Every entry in this file is a machine-learned estimate of what the listed functional would return, not a calculated or measured result. Some random noise has been added.

Result for B occupying one Si site at the junction of Pt and Si(111) (remark: an idealized interface), ML-r²SCAN level, segregation energy (energy change on moving the dopant from inside the semiconductor to its most stable interface site): -0.7 eV.
Evaluating the segregation energy per dopant atom for the In_Si substitutional defect at the plane of contact between CuTe (relaxed from COD 1526237) and Si(110) (remark: an idealized interface) with ML-r²SCAN gives about -2.0 eV.
Evaluating the best-site segregation energy (interface minus semiconductor interior) for one Na atom in an interstitial position where Cu (fcc) meets Si(001) (remark: an idealized interface) with ML-r²SCAN gives -1.5 eV.
For reference, the ML-r²SCAN interface segregation energy (referenced to the dopant inside the semiconductor, negative if the best interface site attracts it) for an interface between ScGe and SiGe(001) containing Ni at an interstitial site (remark: an idealized interface) is -1.2 eV.
The segregation energy (negative when the best interface site is more stable than a site inside the semiconductor) that ML-r²SCAN assigns to the In-on-Si substitution located at the Si(111)/YGe boundary (remark: an idealized interface) is about -1.54 eV.
Here the segregation energy for the Co interstitial at the buried interface of PdSi (MnP type)-covered Ge(001) (remark: an idealized interface) is given by ML-r²SCAN as -2.7 eV.
For MoSi2 on Ge(111) with interstitial W at the interface (remark: an idealized interface), the ML-r²SCAN segregation energy is -3.5 eV.
At the ML-r²SCAN level, the dopant segregation energy for the Ag interstitial at the junction of Hf3Ge2 and Ge(110) (remark: an idealized interface) is -1.75 eV.
With exchange and correlation described by ML-r²SCAN, the bulk-to-interface segregation energy for F at an interstitial site at the interface between VSi2 and SiGe(001) (remark: an idealized interface) is -1.1 eV.
Our ML-r²SCAN estimate of the interfacial segregation energy for Pd at an interstitial site at the buried interface of Ti (hcp)-covered SiGe(001) (remark: an idealized interface) is -1.9 eV.
What does ML-r²SCAN give for the interface segregation energy (referenced to the dopant inside the semiconductor, negative if the best interface site attracts it) of Nb on Si(110) with an extra Ti atom between lattice sites at the interface (remark: an idealized interface)? about -1.8 eV.
Based on ML-r²SCAN, the best-site segregation energy (interface minus semiconductor interior) for interstitial Ti at the boundary between Si(001) and a film of LaGa2 (relaxed from COD 8101139) (remark: an idealized interface) is estimated at -0.96 eV.
The ML-r²SCAN number for the solute segregation energy (energy with the dopant at its preferred interface site less that with it in the semiconductor) of an extra Nb atom between lattice sites at the Si(001) face beneath a layer of a-Al2Hf2O7 (remark: an idealized interface; a learned potential made the glass) is 0.6 eV.
Entry for N on the Ge sublattice at the Ge(111) face beneath a layer of Ni3Si (remark: an idealized interface): ML-r²SCAN interfacial dopant segregation energy = -1.8 eV.
The predicted segregation energy per dopant atom for interstitial Ru at the SiGe(110) face beneath a layer of V3Ge (relaxed from COD 1538974) (remark: an idealized interface), using ML-r²SCAN, is -2.3 eV.
Within the ML-r²SCAN approximation, the interface segregation energy (lowest-energy interface site minus semiconductor bulk site) for Mg on Si(111) with N at an interstitial site at the interface (remark: an idealized interface) takes the value -3.01 eV.
